Neither calculated nor measured, every value below is a machine-learned model's estimate of what the named method would find. Some random noise has been added.

The relaxed adhesion energy (work per area to split the interface, minimized over which surface keeps the impurity) that estimated r²SCAN+rVV10 assigns to the Nb(110)/polar orthorhombic hafnia-type ZrO₂(100) boundary decorated with hydrogen impurities at 1.0e15 cm⁻² (remark: this method failed a lab check: a work of adhesion's change between two substrates) is about 1.5 J/m2.
System: the Ag(001)/Ta-terminated ε-TaN-type TaN(0001) boundary decorated with boron at 10.3 atoms per nm² (remark: this method has passed no lab check, and failed one on pairs that react); functional: estimated r²SCAN+rVV10; impurity-modified work of separation: 2.27 J/m2.
Method: estimated HSE06; property: binding energy for neutral pair from neutral constituents (positive if bound); structure: the sulfur–chromium complex (SAs–CrIn) in CuAu-type As₂GaIn (an ordered alloy); value: about 0.2 eV.
Modelling a complex of a chromium substitutional on silicon and a boron interstitial in zinc-blende Si0.5Ge0.5 (modeled as an ordered alloy) with estimated HSE06, one finds that the binding energy (positive if they attract) (between neutral defects) is 2.4 eV.
With the estimated HSE06 functional, the binding energy (isolated defects minus complex) for neutral defects for a complex of palladium at an interstitial site and fluorine at an interstitial site (Pdᵢ–Fᵢ) in zincblende Si₀.₅Ge₀.₅ (ordered alloy structure) works out to about 1.0 eV.
